compound; symmetry; functional; spin splitting of the valence band [meV]
RbNaGeSeS2; P-1; ML-r2SCAN with spin–orbit coupling; 0.00
K3TaH8; No. 15; ML-r2SCAN with spin–orbit coupling; 0.00
Tl2H2ThSe4; No. 12; ML-r2SCAN with spin–orbit coupling; 0.00
C18H28I4N4O10S2Zn; P-1; ML-r2SCAN with spin–orbit coupling; 0.00
Si4NiTe6P15H6S2; No. 14; ML-r2SCAN with spin–orbit coupling; 0.00
BaCa5Br12; No. 12; ML-r2SCAN with spin–orbit coupling; 0.00
Mg3Ni7PdS19; No. 62; ML-r2SCAN with spin–orbit coupling; 0.00
lithium peroxide (Li2O2); No. 142; ML-r2SCAN with spin–orbit coupling; 0.00